grossite calcium dialuminate (100) with a cubic LaPd<sub>3</sub>(100) overlayer | ML-r²SCAN+rVV10 (remark: this method failed a lab check) | ideal work of separation (W<sub>sep</sub>) 1.27 J/m2
SnZn<sub>2</sub>Be<sub>2</sub>O<sub>5</sub> [No. 23], carriers: holes | ML-HSE06 with spin-orbit coupling where it matters, averaged at 300 K, over all directions | avg. m<sub>h</sub>* at the HSE06 level 1.28 m₀
glassy Si<sub>31.9</sub>Ti<sub>3.2</sub>O<sub>54.5</sub>N<sub>10.4</sub> | ML-r2SCAN (remark: a learned potential made the glass) | formation energy per atom (ΔE<sub>f</sub>) -2.57 eV/atom
ZnMn4S5 [I-4m2] | ML-r²SCAN and HSE06 | static dielectric constant 7.7
Al<sub>0.9375</sub>In<sub>0.0625</sub>P/Ga<sub>0.9375</sub>In<sub>0.0625</sub>As heterostructure (substrate: GaAs<sub>0.1875</sub>P<sub>0.8125</sub>(001)) | ML-HSE06 with spin–orbit coupling (remark: this method failed a lab check) | valence band step from In<sub>0.0625</sub>Ga<sub>0.9375</sub>As to In<sub>0.0625</sub>Al<sub>0.9375</sub>P -1.25 eV
copper(111) on yttrium oxide (110) | ML-r²SCAN+rVV10 with HSE06 band edges | Schottky barrier to the conduction band 2.49 eV
RhBi on InGaAs2(110) | ML-r²SCAN with HSE06 band edges (remark: this method failed a lab check) | Schottky barrier to the conduction band 0.03 eV
MoPd–amorphous hafnium silicate interface | ML-r2SCAN (remark: a learned potential made the glass) | ideal work of separation with unrelaxed surfaces 0.89 J/m2
BaBi<sub>4</sub>Ti<sub>4</sub>O<sub>15</sub> (barium bismuth titanate) [No. 1] | ML-r2SCAN | electron band mass 1.26 m₀
amorphous La68Ta32 oxynitride with 31% N | ML-r2SCAN (remark: a learned potential made the glass) | static k value 24.9
Sc<sub>2</sub>Au<sub>2</sub>N [No. 164] | ML-r2SCAN | predicted bandgap 0.00 eV
CsW<sub>2</sub>O<sub>6</sub>F [No. 5] | ML-r²SCAN+rVV10 | predicted bandgap 3.07 eV